These calculated values have been blurred a little, so none is exact.

[approximate r2SCAN] The migration barrier (along [0 0 1]) for fluorine interstitial migration in zircon-type ZrSiO4 (I4_1/amd, q=-1) is 0.28 eV.
For the work of separation of P4/nmm ZrS(001) on P63/mcm Ti5Si3(10-10), approximate r²SCAN+rVV10 yields 2.4 J/m².
Method: approximate r2SCAN; property: segregation energy per defect; structure: a Σ5(310) boundary in Mo with C segregated to interstitial position 1 and to the small-volume substitutional position; value: about -1.6 eV.
The approximate HSE06 prediction for the binding energy (positive if they attract) (Fermi level at mid-gap) of a vacancy–hydrogen defect pair (V_Si–H_i) in sinoite (disilicon dinitride oxide) (remark: the host may rearrange around v_Si(-2); v_Si can rearrange into a lower defect) is 3.9 eV.
In this work, the electron barrier for NiSi2/Si (100), with Li segregated at the interface (remark: this method failed its lab check) at the approximate r²SCAN with HSE06 band edges level is -0.17 eV.
The transition level above valence band (+1/-1) for a hydrogen interstitial in gallium monophosphide (GaP), according to approximate r2SCAN, is 1.2 eV.
For the In0.5625Ga0.4375As0.0625P0.9375/In0.25Al0.75As0.8125P0.1875 interface grown on GaAs(001), the hole barrier from the first layer into the second expected from approximate HSE06 + SOC is 0.1 eV.
This section concerns migration of the Cu_Ta–V_Ta pair in WC-type tantalum(III) nitride (P-6m2) (remark: 2 of the search's elastic bands or relaxations gave no result, which could hide a lower path), whose upper bound on the migration barrier (in all three dimensions) in approximate r2SCAN is 4.5 eV.
Approximate r2SCAN | substitutional C on the Ge site at the GaAs/Ge(001) interface (areal density 1.55 × 10¹⁴ cm⁻²) | energy relative to the main interface site (in place of Ge, in the seventh atomic layer of Ge) | 0.37 eV
The approximate HSE06 result for the top of the highest hop in which the guest moves of migration of the Zn_La–V_La pair in hexagonal lanthanum sesquioxide (P-3m1, q=-4) (remark: The guest and the vacancy have formal charges of one sign, so they may repel, and be kept together only by the definition) is 0.12 eV.
With approximate PBE0, the transition level above valence band (+1/0) for Al on Si's site next to Ga on Si's site in α-quartz SiO2 (P3221) (remark: the host may rearrange around Al_Si–Ga_Si(+1)) is about 1.2 eV.
Our approximate r²SCAN+rVV10 with HSE06 band edges estimate of the hole barrier from the lower sheet into the upper for MoSTe/InSe bilayer (remark: this method failed a lab check: barrier for holes) is about -2.07 eV.
Within approximate r²SCAN+rVV10 with HSE06 band edges, the electron barrier from the lower sheet into the upper for MoSe2/PtSe2 bilayer comes to 0.1 eV.
For a nitrogen–vacancy defect pair (N_O–V_Sn) in α-tin(II) oxide, approximate HSE06 gives the binding energy (positive if they attract) (Fermi level at the valence band's top) as -0.59 eV.
In the approximate HSE06 + SOC description of In substituting for Si in plane 4 (site 1, 4 Si neighbors) at the a-Mo0.33Si0.67/Si interface, sample 2, the segregation energy from the bulk is -0.49 eV.
We report the approximate r2SCAN migration barrier (in all three dimensions) for B migration by the interstitial mechanism in SiGe (F-43m, ordered zinc-blende, charge +1) as about 0.2 eV.
Using approximate r²SCAN (VASP, relaxed), we find that the segregation energy from the bulk for Sb for Si in plane 4 (site 1, with 1 Ge and 3 Si as neighbours) at a contact of amorphous Ti0.50(Si,Ge)0.50 on Si0.5Ge0.5, sample 4 is -0.46 eV.
